Estimates from a network trained on simulations for possibly hypothetical materials:

Zn3SiAg2Te4WO5 in Pc by an ML model of an optimally tuned hybrid with spin-orbit coupling -> estimated band gap 1.6 eV
CaAlReCO5 in P4_1 by ML-HSE06 hybrid DFT -> estimated band gap 2.3 eV